Provenance: each value below was estimated by a machine-learned model emulating the named method, and none was calculated or measured. Some random noise has been added.

Estimated DFT (r2SCAN) | Ta3N5(011) covered first with H at 0.57 monolayer coverage and then with Co(0001) (remark: not checked against measurements) | interfacial work of separation | about 1.2 J/m^2
Evaluating the relaxed work of separation (impurity left on the energetically preferred surface) for an overlayer of Sn(100) on LiF(001) with O at an areal density of 14.1 nm^-2 at the buried interface (remark: not checked against measurements) with estimated DFT (r2SCAN) gives 0.0 J/m^2.
Within estimated r²SCAN+rVV10, the relaxed adhesion energy (work per area to split the interface, minimized over which surface keeps the impurity) for the TiN(001)/Ru-ended RuSi(111) interface after the addition of 10.2 atoms/nm² of Cl (remark: this method has passed no lab check, and failed one on pairs that react) comes to 1.9 J/m^2.
The work of separation (relaxed, with the impurity staying on whichever surface gives the lower energy) that estimated r²SCAN+rVV10 assigns to a film of Pt(001) on LiCl(001) with 8.7 atoms of S per square nanometre at the interface (remark: this method failed a lab check: a work of adhesion's change between two substrates) is 0.2 J/m^2.
Entry for Fe(110)/RuSi(110) with an amount of F equivalent to 1/4 ML between film and substrate (remark: this method has passed no lab check, and failed one on pairs that react): estimated r²SCAN+rVV10 interfacial work of separation = about 2.5 J/m^2.
In this work, the interfacial work of separation (both surfaces relaxed, impurity retained by the one that binds it more strongly) for RuAl(110) in contact with WC-ended W2C(110) across an interface containing 11.3 atoms/nm² of C (remark: not checked against measurements) at the estimated DFT (r2SCAN) level is 3.1 J/m^2.
Density functional theory with estimated r²SCAN+rVV10 puts the relaxed separation work (lower of the values for leaving the impurity on the film or on the substrate) for the Sn(100)/Mo5Si3(101) junction incorporating F impurities at 1.9e14 cm⁻² (remark: this method has passed no lab check, and failed one on pairs that react) at about 1.8 J/m^2.
The estimated DFT (r2SCAN) prediction for the relaxed separation work of the Au(001)/IrO2(100) stack with Si impurities at 7.1e14 cm⁻² between the layers (remark: not checked against measurements) is 0.6 J/m^2.
Property: relaxed separation work (lower of the values for leaving the impurity on the film or on the substrate); system: Be(0001) deposited over Si impurities at 2.0e14 cm⁻² on MgF2(101) (remark: this method failed a lab check: a work of adhesion's change between two substrates); estimated r²SCAN+rVV10 value: about 0.37 J/m^2.
Result for the Cr(110)/N-ended Ti3AlN(001) boundary decorated with 1/4 ML of B (remark: not checked against measurements), estimated DFT (r2SCAN) level, work of separation (relaxed separated slabs minus the joined interface, per unit area, with the impurity on its preferred side): 4.6 J/m^2.
For the work of separation (relaxed, with the impurity staying on whichever surface gives the lower energy) for the TiN(001)/Ti-ended Ti3SiC2(0001) junction incorporating an amount of Mg equivalent to 0.55 ML (remark: this method has passed no lab check, and failed one on pairs that react), the estimated r²SCAN+rVV10 value is about 1.3 J/m^2.
We consider a film of Cd(0001) on B-ended AlB2(0001) with 3/4 ML of S at the interface (remark: not checked against measurements), for which the estimated DFT (r2SCAN) impurity-modified work of separation is 0.3 J/m^2.
With estimated r²SCAN+rVV10, the work of adhesion (energy per area to part the interface into relaxed surfaces, leaving the impurity where the energy is lower) for Au(001) on MoB2(10-14) with C at an areal density of 12.8 nm^-2 between them (remark: this method has passed no lab check, and failed one on pairs that react) is about 1.2 J/m^2.
The entry for ZrC(001) coated with NiAl(110), with Mg at 0.58 monolayer coverage at the boundary (remark: not checked against measurements) records the estimated DFT (r2SCAN) relaxed separation energy per unit area as 1.6 J/m^2.
The estimated DFT (r2SCAN) data give the interfacial work of separation (both surfaces relaxed, impurity retained by the one that binds it more strongly) for Rh(111)/IrO2(101) with 8.2 atoms of Mn per square nanometre between film and substrate (remark: not checked against measurements) as about 3.35 J/m^2.
Our estimated r²SCAN+rVV10 estimate of the relaxed interfacial work of separation for an interface holding a sheet density of 1.3e15 Zr atoms per cm² between Pd(111) and Y2SiO5(001) (remark: this method failed a lab check: a work of adhesion's change between two substrates) is 1.58 J/m^2.
